Output of a DFT surrogate (not calculations)

crystal, space group, system, functional, ionization energy [eV]
Cu3NbSe4, P-43m, (100) surface, ML-r2SCAN, 4.7
PbZn3O8, No. 71, (010) slab, ML-r2SCAN, 6.0
CsK3Na12Ge4O16, No. 87, (001) slab, ML-r2SCAN, 3.9
Cs2Rb2LiBi2F13, P312, (0001) surface, ML-r2SCAN, 5.7
CuBe2P2N5, Cmc21, (110) surface, ML-r2SCAN, 5.1
Li4LaGd3F16, No. 2, (010) slab, ML-r2SCAN+rVV10, 8.6
La2Zr2O5S2, No. 139, (001) slab, ML-r2SCAN, 6.7
Ca2Ta(PO4)3, Fddd, (102) surface, ML-r2SCAN, 7.1
NaF3, No. 166, (01-12) slab, ML-r2SCAN, 8.9
AuInF5, No. 15, (110) slab, ML-r2SCAN, 8.1
KNa7Bi26S43, No. 47, (001) slab, ML-r2SCAN+rVV10, 5.3
Cs4Zn3SnTe9, No. 9, (110) slab, ML-r2SCAN, 4.1
Ge2NbO2N3, No. 63, (110) slab, ML-r2SCAN, 6.4
Ca3V2O8, R-3m, (0001) surface, ML-r2SCAN, 5.0
MgMoF5, No. 14, (10-2) slab, ML-r2SCAN+U, 6.4
Ba2UO2N2, No. 139, (001) slab, ML-r2SCAN, 1.9
Zn3Sc3N5, No. 176, (12-30) slab, ML-r2SCAN, 4.0
CdWTeO6, P-421m, (001) surface, ML-r2SCAN+rVV10, 8.1
Ba3OTe2, No. 62, (001) slab, ML-r2SCAN, 4.0
ZrCdP2Se7, No. 2, (101) slab, ML-r2SCAN+rVV10, 5.8
SrCa2Cl6, Fm-3m, (110) surface, ML-r2SCAN+rVV10, 7.5
Cu6V2SeS7, R3m, (10-14) surface, ML-r2SCAN+rVV10, 4.8
K3LiGa4S6, No. 12, (131) slab, ML-r2SCAN+rVV10, 4.5
Rb3Al5Ni7GeO24, No. 2, (100) slab, ML-r2SCAN+U, 4.1